Values estimated by a neural network for real and hypothetical materials

ML-r2SCAN run on Al1 La1 Pt1 in #189 finished: phonon-limited resistivity at 300 K = 59 μΩ cm
ML-r2SCAN run on amorphous Au-P alloy (16 at.% P, balance Au) (remark: a learned potential made the glass) finished: density = 13.46 g/cm³
ML-r²SCAN with HSE06 band edges run on Cs4SnO4 in P21/c, interstitial O, in the growth that favours it most (remark: further charges may be stable) finished: formation energy with Fermi level in mid gap = 1.19 eV
ML-r2SCAN run on Ga4 Ir3 La2 Ru1 in #115 finished: bulk modulus = 141 GPa
ML-r2SCAN run on Co3 Ge2 Rh3 Ru2 in #166 finished: bulk modulus = 231 GPa
ML-r²SCAN+rVV10 with HSE06 band edges run on Mg (0001) deposited on Ga₂O₃ (100) (β-gallia type) finished: electron barrier = -0.10 eV
ML-r²SCAN with HSE06's shift run on a-Si₂₈.₂Zr₇.₁O₅₃.₁N₁₁.₇ (remark: a learned potential made the glass; this method failed a lab check) finished: predicted Tauc gap = 4.56 eV
ML-HSE06 run on BaSrZnWO6 in F-43m, (100) surface, from the bulk band edges finished: ionization energy = 5.18 eV
ML-r²SCAN+rVV10 run on Sn (101)/1L-Bi₂Te₃ junction finished: unrelaxed work of separation = 0.41 J/m²
ML-r²SCAN+rVV10 run on Rh (100)/1L-SnO junction finished: unrelaxed work of separation = 2.68 J/m²
ML-r²SCAN+rVV10 run on Ca1 Ge1 Li2 Se4 in #23 finished: shear modulus = 15.6 GPa
ML-r²SCAN+rVV10 with HSE06 band edges run on Se (101̄0) [P3₁21] on top of Sr₃BiN (110) [Pm3̄m] finished: valence offset (film less substrate) = -0.91 eV